Machine-learning estimates, not calculations

formula & method & remark & result \\
\hline
Ce(111) on PbF2(111) (fluorite structure) & estimated r2SCAN+rVV10 & this method failed a lab check: a work of adhesion's change between two substrates & work of separation (WoS) 1.7 J/m^2 \\
Pnma PtSi(011) on R-3m Al4C3(0001) & estimated r2SCAN+rVV10 & this method failed a lab check: work of separation & work of interfacial separation 1.84 J/m^2 \\
MoB(001) (I41/amd)/YPtSb(100) (F-43m) & estimated r2SCAN+rVV10 & this method failed a lab check: work of separation & work of interfacial separation 2.2 J/m^2 \\
TaS2(0001) (P63/mmc)/ScPt3(100) (Pm-3m) & estimated r2SCAN+rVV10 & - & work of interfacial separation 2.31 J/m^2 \\
HfO2(210) (Pca21)/ZrO2(110) (Fm-3m) & estimated r2SCAN+rVV10 & - & work of interfacial separation 2.19 J/m^2 \\
Al(111) on Pd2Si(10−11) (Fe2P structure) & estimated r2SCAN+rVV10 & this method has passed no lab check, and failed one on pairs that react & work of separation (WoS) 2.71 J/m^2 \\
AuSn4(110) (Ccce)/Sc2Se3(001) (Fddd) & estimated r2SCAN+rVV10 & this method failed a lab check: work of separation & work of interfacial separation 0.57 J/m^2 \\
Tm(10-10) (P63/mmc)/Pt2Ge3(001) (Pnma) & estimated r2SCAN+rVV10 & - & work of interfacial separation 3.77 J/m^2 \\